Machine-learning estimates, not calculations

We ran estimated HSE06 hybrid DFT on a phosphorus–hafnium defect pair (P_S–Hf_Mo) in molybdenite (molybdenum(IV) sulfide) (space group P6_3/mmc, #194) and found that its binding energy (> 0 is attractive) for Hf_Mo^- + P_S^- -> (Hf_Mo–P_S)^2- is -0.43 eV.
We ran ML-estimated HSE06 hybrid DFT on a nitrogen–nitrogen defect pair (N_O–N_O) in m-hafnium dioxide and found that its binding energy (> 0 is attractive) for N_O^2+ + N_O^4+ -> (N_O–N_O)^6+ is 1.37 eV.
We ran estimated HSE06 hybrid DFT on Sn on Si's site next to a vacancy of Si in 3C-SiC (space group F-43m) and found that its binding energy (> 0 is attractive) for Fermi level at the valence band maximum is 0.26 eV.
We ran surrogate HSE06 hybrid DFT on a cobalt–platinum defect pair (Co_i–Pt_Si) in elemental silicon and found that its binding energy (> 0 is attractive) for Fermi level at the conduction band minimum is 1.22 eV.
When a calcium–carbon defect pair (Ca_Sn–C_O) in tetragonal rutile stannic oxide is calculated with ML-predicted HSE06 hybrid DFT, the binding energy (> 0 is attractive) for C_O^4+ + Ca_Sn^2- -> (C_O–Ca_Sn)^2+ is 4.31 eV.
When Br on N's site next to P on Ga's site in wurtzite GaN (space group P63mc) is calculated with surrogate HSE06 hybrid DFT, the binding energy (> 0 is attractive) for Br_N^0 + P_Ga^0 -> (Br_N–P_Ga)^0 is 1.23 eV.
When a manganese–germanium defect pair (Mn_Al–Ge_Al) in aluminium nitride is calculated with ML-HSE06 hybrid DFT, the binding energy (> 0 is attractive) for Ge_Al^+ + Mn_Al^+ -> (Ge_Al–Mn_Al)^2+ is -0.46 eV.
We ran surrogate HSE06 hybrid DFT on a carbon–ruthenium defect pair (C_i–Ru_C) in diamond (carbon) and found that its binding energy (> 0 is attractive) for neutral pair from neutral constituents is 5.35 eV.